# Learned estimates of DFT results (not first-principles results)

Calculations on SrCaMgTeO6 [P-4m2, #115] with ML-DFT-r2SCAN yield an ε_s of 15.6.